melt-quenched amorphous arsenic-selenium-sulfur (38 at.% As, 27 at.% Se and 35 at.% S); ML-r2SCAN meta-GGA (remark: a learned potential made the glass); static dielectric constant ε_0: 9.6
Cu₂Sb contact to SiGe(110); ML-r2SCAN with HSE06 band edges (remark: this method failed a lab check); n-type SBH: 0.73 eV
Ba₂LuSbO₆ [#15]; ML-r2SCAN meta-GGA; static dielectric constant ε_0: 19.8
Ba₃Ti₄TlBiO₁₄ [#143]; ML-HSE06 hybrid DFT; predicted energy gap: 3.51 eV
EuMgPd [#62]; ML-r2SCAN meta-GGA; modulus of rigidity (G): 22.3 GPa
In24IrCs7Se48 [P1]; ML-r2SCAN+rVV10; E_form: -0.71 eV/atom
amorphous Si34Ba30Al27B9 oxynitride with 34% N; ML-r2SCAN meta-GGA (remark: a learned potential made the glass); static dielectric constant ε_0: 10.2
Sc3HfSn2N6 [Cmcm]; ML-r2SCAN meta-GGA; predicted energy gap: 0.00 eV
AgNiRuF6 [P-31c]; ML-HSE06 hybrid DFT; predicted energy gap: 2.63 eV
Co(VSe)2(PSe4)2 [P21/c]; ML-r2SCAN+U; CBM effective mass: 5.3 m₀
CaCd2Se3 [Cc], (33-1) surface; ML-r2SCAN meta-GGA; surface formation energy: 0.40 J m⁻²
Ti₃B₄ [#115]; ML-r2SCAN meta-GGA; intrinsic resistivity at 300 K: 13.4 μΩ-cm